Machine-learning estimates, not calculations

## HfO2 [P21/c], interstitial In in charge state +3, monoclinic
estimated r2SCAN results
kinetic barrier to long-range diffusion: 2.36 eV

## 4H-SiC [P63mc], nearest-neighbor pair of tellurium in place of one silicon atom and bismuth substituting for carbon
ML-predicted HSE06 results
remark: shallow levels aren't counted
transition level for +1/0 relative to the VBM: 2.62 eV

## wurtzite AlN, complex of one Cl atom in an interstitial position and the Al vacancy at nearest-neighbour separation
estimated HSE06 results
binding energy (positive if they attract) (v_Al(-3) + Cl_i(+1) → v_Al–Cl_i(-2)): 4.45 eV

## corundum (Al2O3), interstitial Cu next to a K interstitial
surrogate HSE06 results
remark: shallow levels aren't counted
ε(+3/+2) − E_V: 2.33 eV

## monoclinic ZrO2, single Nb atom replacing Zr adjacent to interstitial Cu
surrogate HSE06 results
binding energy (positive if they attract) (Nb_Zr(-1) + Cu_i(-1) → Nb_Zr–Cu_i(-2)): 0.15 eV

## beta-Si3N4, Ga on N's site next to Ga on Si's site
ML-estimated HSE06 results
defect-pair binding energy for Ga_N(+3) + Ga_Si(0) → Ga_N–Ga_Si(+3): 3.41 eV